Machine-learning estimates, not calculations

formula	functional	remark	W_sep [J m⁻²]
R3̄c Cr₂O₃(011̄2) with a P6₃/mmc Re(0001) overlayer	ML-predicted r2SCAN+rVV10	this method failed a lab check: work of separation	2.5
Pnma LaCrO₃(001) with a Fd3̄m NdPt₂(110) overlayer	ML-predicted r2SCAN+rVV10	this method failed a lab check: work of separation	2.4
R3̄m KSmS₂(0001) with a P6₃mc Ru₇B₃(0001) overlayer	ML-predicted r2SCAN+rVV10	this method failed a lab check: work of separation	0.6
P6̄2m Pd₂Ge(101̄0) with a P6₃/mmc ZrNi₃(101̄0) overlayer	ML-predicted r2SCAN+rVV10	-	3.5
Pm3̄n V₃Sb(100) with an I4/mcm Fe₂B(001) overlayer	ML-predicted r2SCAN+rVV10	-	5
film of Cd(0001) on B-terminated ScB₂(0001)	ML-predicted r2SCAN+rVV10	this method has passed no lab check, and failed one on pairs that react	2.1
R3̄c LaAlO₃(112̄0) with a Pm3̄m PdCu₃(100) overlayer	ML-predicted r2SCAN+rVV10	this method failed a lab check: work of separation	1.3
Aea2 Si₂CN₄(100) with a P2/c ZnWO₄(010) overlayer	ML-predicted r2SCAN+rVV10	-	1.5
Fm3̄m NaI(100) with a Fm3̄m TbTe(100) overlayer	ML-predicted r2SCAN+rVV10	this method failed a lab check: work of separation	0.6
R3̄c Ga₂O₃(011̄2) with a R3̄m PdCoO₂(011̄5) overlayer	ML-predicted r2SCAN+rVV10	this method failed a lab check: work of separation	1.4
F4̄3m ScNiBi(110) with a P6₃mc AlN(112̄0) overlayer	ML-predicted r2SCAN+rVV10	-	1.6
P6₃/mmc Zn(0001) with a Pm3̄m ScPt₃(100) overlayer	ML-predicted r2SCAN+rVV10	-	3.2
Pm3̄m TlBr(100) with an I4̄ Cu₂ZnSnS₄(100) overlayer	ML-predicted r2SCAN+rVV10	-	0.3
Fm3̄m PbTe(110) with a R3̄ Pd₂₀Te₇(112̄0) overlayer	ML-predicted r2SCAN+rVV10	this method failed a lab check: work of separation	1.2
I4/mcm Ba₃SiO₅(112) with a R3̄m RbDyO₂(101̄4) overlayer	ML-predicted r2SCAN+rVV10	-	0.7
P4₂/mnm SnO₂(110) with a Fd3̄m LaRu₂(111) overlayer	ML-predicted r2SCAN+rVV10	this method failed a lab check: work of separation	2.4